Rough figures, taken from calculations and perturbed at random

ZrSiO4 (I41/amd), F on O's site next to P on Si's site
functional: approximate DFT-HSE06
complex binding energy (F<sub>O</sub><sup>+</sup> + P<sub>Si</sub><sup>+</sup> -> (F<sub>O</sub>-P<sub>Si</sub>)<sup>2+</sup>, positive = bound): -1.05 eV

2H-molybdenum disulfide (P6<sub>3</sub>/mmc, #194), vacancy–carbon complex (Vac<sub>Mo</sub>–C<sub>S</sub>)
functional: approximate DFT-HSE06
remark: C_S–v_Mo can rearrange into a lower defect
complex binding energy (C<sub>S</sub><sup>0</sup> + Vac<sub>Mo</sub><sup>-</sup> -> (C<sub>S</sub>-Vac<sub>Mo</sub>)<sup>-</sup>, positive = bound): 1.97 eV